Estimates, from a fitted model

Columns: ML-estimated band gap [eV]; ML-estimated static dielectric constant; ML-estimated rigidity modulus [GPa]; ML-estimated high-frequency permittivity; ML-estimated highest optical mode frequency [cm^-1]
Ba₀.₂₂Ca₁.₇₈Ge = 0.98 26 23 14.2 230
WSe₁.₉₅O₀.₀₅ = 1.57 12 37 12.3 370
Ag1 Hg2 In1 Te4 (I-42m, no. 121) = 0.17 17 15 11.1 170
GdV₂BiO₁.₂₈S₆.₇₂ = 1.03 24 22 9.0 660
Ga₁.₇₂Sb₀.₂₈Te₀.₃ = 0.74 23 25 17.5 210
NdTc₀.₀₅Cl₀.₉₅O = 3.08 13 41 4.02 490
Ca1.98Cd0.02NCl = 3.02 12 43 4.05 440
Al₀.₇₅Ga₀.₂₅Sb = 1.33 13 31 11.0 330
Cs1 Na1 Te1 = 2.80 8 7.8 4.08 150
Mg₀.₃₈Mn₀.₆₂SiN₂ = 3.70 11 100 4.57 970
Ce1 Ga3 S6 = 2.27 13 25 5.4 410
K₃Sb₁.₈₉Bi₀.₁₁Cl₉ = 2.78 13 7.4 3.49 310
BiSBr₀.₆₉I₀.₃₁ = 1.73 45 13 8.8 290
Cu5.96Ba0.04Ge6O24H12 = 3.64 7.1 33 3.01 2400
Y₃.₂La₀.₈GaSbS₉ = 2.06 19 30 6.9 390
Ca0.92Bi0.08O = 4.41 15 69 3.78 460